Approximate values from a learned model for materials that may not exist (not calculations)

## Cs1 O6 Te1 U1 (space group Imma, orthorhombic), substitutional N impurity at the O site, defect formation energy minimized over growth conditions
ML-r²SCAN with HSE06 band edges results
remark: further charges may be stable
formation energy with Fermi level at valence band top (charge -1): 5.66 eV

## B4 Se13 Sn2 (space group Ia$\bar{3}$d, cubic), substitutional Sb impurity at the Se site, defect formation energy minimized over growth conditions
ML-r²SCAN with HSE06 band edges results
remark: further charges may be stable
formation energy with Fermi level at valence band top (charge -1): 2.90 eV

## As2 Ge1 Zn1 (space group I$\bar{4}$2d, tetragonal), As on the Ge site, defect formation energy minimized over growth conditions
ML-r²SCAN+rVV10 with HSE06 band edges results
remark: further charges may be stable
formation energy with Fermi level at valence band top (charge -1): 2.19 eV

## Bi2 O21 S6 (space group P$\bar{1}$, triclinic), H in an interstitial position, defect formation energy minimized over growth conditions
ML-r²SCAN with HSE06 band edges results
remark: further charges may be stable
formation energy with Fermi level at valence band top (charge -1): 4.40 eV

## TlAlGeS3 (space group P21/m), Be on Al's site, in the growth that favours it most
ML-r²SCAN with HSE06 band edges results
remark: further charges may be stable
formation energy with Fermi level at valence band top (charge -1): 0.58 eV

## HgZn3Se4 (space group P-4m2), Y on Hg's site, in the growth that favours it most
ML-r²SCAN+rVV10 with HSE06 band edges results
remark: further charges may be stable
formation energy with Fermi level at valence band top (charge -1): 3.99 eV

## Ag1 P1 S1 (space group Pnma, orthorhombic), substitutional Cl impurity at the S site, defect formation energy minimized over growth conditions
ML-r²SCAN with HSE06 band edges results
remark: further charges may be stable
formation energy with Fermi level at valence band top (charge -1): 1.65 eV

## Cu2 Ge1 Hg1 S4 (space group I$\bar{4}$2m, tetragonal), substitutional In impurity at the Ge site, defect formation energy minimized over growth conditions
ML-r²SCAN with HSE06 band edges results
remark: further charges may be stable
formation energy with Fermi level at valence band top (charge -1): 1.28 eV

## Ba2 F6 Zn1 (space group I4/mmm, tetragonal), substitutional O impurity at the F site, defect formation energy minimized over growth conditions
ML-r²SCAN with HSE06 band edges results
remark: further charges may be stable
formation energy with Fermi level at valence band top (charge -1): 4.39 eV

## Ca1 Hf4 O9 (space group C2, monoclinic), native O interstitial, defect formation energy minimized over growth conditions
ML-r²SCAN with HSE06 band edges results
remark: further charges may be stable
formation energy with Fermi level at valence band top (charge -1): 4.49 eV

## B1 P1 (space group F$\bar{4}$3m, cubic), substitutional Se impurity at the P site, defect formation energy minimized over growth conditions
ML-r²SCAN with HSE06 band edges results
remark: further charges may be stable
formation energy with Fermi level at valence band top (charge -1): 5.29 eV

## Ag2CdGeS4 (space group Pmn21), Sn on Cd's site, in the growth that favours it most
ML-r²SCAN with HSE06 band edges results
remark: further charges may be stable
formation energy with Fermi level at valence band top (charge -1): 2.78 eV

## cubic Lu$_2$O$_3$, substitutional Ce impurity at the Lu site, defect formation energy minimized over growth conditions
ML-r²SCAN with HSE06 band edges results
remark: further charges may be stable
formation energy with Fermi level at valence band top (charge -1): 5.49 eV

## Ca2 Hf1 O4 (space group Pbam, orthorhombic), substitutional Al impurity at the Hf site, defect formation energy minimized over growth conditions
ML-r²SCAN with HSE06 band edges results
remark: further charges may be stable
formation energy with Fermi level at valence band top (charge -1): 3.40 eV

## β-Ca$_3$Al$_2$N$_4$, Al on the Ca site, defect formation energy minimized over growth conditions
ML-r²SCAN with HSE06 band edges results
remark: further charges may be stable
formation energy with Fermi level at valence band top (charge -1): 6.24 eV

## ordered Al$_{0.25}$Ga$_{0.75}$As (space group P2$_1$, monoclinic), As on the Al site, defect formation energy minimized over growth conditions
ML-r²SCAN+rVV10 with HSE06 band edges results
remark: further charges may be stable
formation energy with Fermi level at valence band top (charge -1): 3.43 eV

## F4 Zr1 (space group P2$_1$/c, monoclinic), H in an interstitial position, defect formation energy minimized over growth conditions
ML-r²SCAN with HSE06 band edges results
remark: further charges may be stable
formation energy with Fermi level at valence band top (charge -1): 8.72 eV

## ordered Cd$_{0.25}$Zn$_{0.75}$Se (space group P$\bar{4}$3m, cubic), substitutional P impurity at the Se site, defect formation energy minimized over growth conditions
ML-r²SCAN with HSE06 band edges results
remark: further charges may be stable
formation energy with Fermi level at valence band top (charge -1): 1.79 eV

## Ba1 S2 (space group C2/c, monoclinic), substitutional O impurity at the S site, defect formation energy minimized over growth conditions
ML-r²SCAN+rVV10 with HSE06 band edges results
remark: further charges may be stable
formation energy with Fermi level at valence band top (charge -1): 3.92 eV

## Be2 Mo1 O7 Te1 (space group P2$_1$, monoclinic), Be on the Te site, defect formation energy minimized over growth conditions
ML-r²SCAN with HSE06 band edges results
remark: further charges may be stable
formation energy with Fermi level at valence band top (charge -1): 6.20 eV

## Sc1 Se3 Y1 (space group C2/m, monoclinic), substitutional N impurity at the Se site, defect formation energy minimized over growth conditions
ML-r²SCAN+rVV10 with HSE06 band edges results
remark: further charges may be stable
formation energy with Fermi level at valence band top (charge -1): 2.24 eV

## ordered GaAs$_{0.25}$P$_{0.75}$ (space group P$\bar{4}$3m, cubic), substitutional Sn impurity at the As site, defect formation energy minimized over growth conditions
ML-r²SCAN with HSE06 band edges results
remark: further charges may be stable
formation energy with Fermi level at valence band top (charge -1): 1.72 eV

## Ag3 As2 Na3 (space group R$\bar{3}$m, rhombohedral), native As interstitial, defect formation energy minimized over growth conditions
ML-r²SCAN+rVV10 with HSE06 band edges results
remark: further charges may be stable
formation energy with Fermi level at valence band top (charge -1): 2.71 eV

## Ag2 Ge1 Mg1 S4 (space group I$\bar{4}$, tetragonal), substitutional As impurity at the S site, defect formation energy minimized over growth conditions
ML-r²SCAN with HSE06 band edges results
remark: further charges may be stable
formation energy with Fermi level at valence band top (charge -1): 2.85 eV